Predictions of a model fitted to DFT (not calculations)

## Ti3O2N in #164
ML-PBEsol with spin–orbit coupling results
resistivity ρ at 300 K: 47 uOhm cm

## interface of Hg0.625Zn0.375S0.8125Te0.1875 with Zn0.0625Cd0.5Mg0.4375S0.625Se0.375, (110) orientation, at the in-plane lattice constant of Zn0.0625Cd0.9375S
ML-HSE06 with spin–orbit coupling results
remark: this method failed a lab check
conduction band offset of the second layer with respect to the first layer: 0.95 eV

## Si(001) covered by YNi5
ML-r²SCAN with HSE06 band edges results
remark: this method failed a lab check
electron injection barrier: 0.41 eV

## BaSr7Mn2Ti6O24 in Amm2, at 300 K
ML-r²SCAN+U results
isotopically pure κ_ph: 5.1 W/(m K)

## amorphous Si56B32Mo12 oxide
ML-r²SCAN with HSE06's shift results
remark: a learned potential made the glass; this method failed a lab check
predicted Tauc-plot optical bandgap: 4.90 eV

## Gd2WO6 in #13, neutral V_Gd, Gd-rich
ML-r2SCAN results
E_f: 13.42 eV

## AlSnAsO4 in #160, N_O
ML-HSE06 results
remark: further charges may be stable
(0/+1) level relative to the valence band maximum: 0.05 eV

## K2BaMgSb2 in #26
ML-r²SCAN+rVV10 results
remark: without LO-TO splitting
ω_max(Γ): 216 cm⁻¹